Learned estimates of DFT results for materials that may not exist (not simulated directly):

With ML-r2SCAN+rVV10, we obtain for the K3P(0001) (P63/mmc)/TiPtGe(110) (F-43m) interface (remark: this method failed a lab check) a work of separation of 1.18 J/m².